Crystal, Symmetry, System, Theory, Remark, Result
In0.25Ga0.75As/In0.375Al0.625As0.6875Sb0.3125 on GaSb(001), -, -, ML-HSE06 with spin–orbit coupling, this method failed a lab check, VBO (In0.25Ga0.75As − In0.375Al0.625As0.6875Sb0.3125) 0.20 eV
melt-quenched amorphous Hf0.47Nb0.32Pb0.21O1.95, -, -, ML-r²SCAN+rVV10, a learned potential made the glass, formation energy -3.07 eV atom⁻¹
Sc3Pd2CuAl3, P-6m2, "Al vacancy hopping, path: the easiest", ML-r²SCAN on a learned potential's paths, -, E_mig 1.05 eV
TiNbSnC, P-3m1, -, ML-PBEsol, -, intrinsic resistivity at 300 K 17.6 μΩ-cm